Predictions of a model fitted to DFT for materials that may not exist (not calculations).

When HfTiAl3In4Ga12 (Pbam) is calculated with ML-DFT-r2SCAN, the ΔEf is -0.06 eV/atom.
When Ba2LaCeMn8As8 (No. 123) is calculated with ML-DFT-r2SCAN, the ΔEf is -0.96 eV/atom.
We ran ML-DFT-r2SCAN on CdGaO2F (Pca21) and found that its ΔEf is -2.02 eV/atom.
When BeGeBPt8 (No. 143) is calculated with ML-DFT-r2SCAN, the ΔEf is -0.31 eV/atom.
When Er5TaGeS7 (No. 40) is calculated with ML-DFT-r2SCAN, the ΔEf is -1.97 eV/atom.
When Ca3LaMg2Ag4Au4 (P1) is calculated with ML-DFT-r2SCAN, the ΔEf is -0.53 eV/atom.
We ran ML-r2SCANh on Ba8Zr3TiSe2S14 (P4mm) and found that its ΔEf is -2.20 eV/atom.
When SrGaZnTe2 (No. 156) is calculated with ML-DFT-r2SCAN, the ΔEf is -0.85 eV/atom.